Ca2O5SnZn (Cmc21) / ML-DFT (r2SCAN) / low-frequency dielectric constant: 15.8
AlB6FeO18Sr6 (R-3) / ML-r2SCAN+U and HSE06 / low-frequency dielectric constant: 10.2
Li2MnB6Te11 (P21/c) / ML-r2SCAN and r2SCAN+rVV10 / low-frequency dielectric constant: 10.6
HfO7Si2Sr (P2221) / ML-DFT (r2SCAN) / low-frequency dielectric constant: 10.4
LiAlSiTe4 (I-4) / ML-r2SCAN and r2SCAN+rVV10 / low-frequency dielectric constant: 9.0
Pt2S3Sr (P41212) / ML-DFT (r2SCAN) / low-frequency dielectric constant: 15.2
FeO5Te2 (Cmcm) / ML-PBEsol+U / low-frequency dielectric constant: 18.6
S7Te9V (P3) / ML-r2SCAN and r2SCAN+rVV10 / low-frequency dielectric constant: 17.6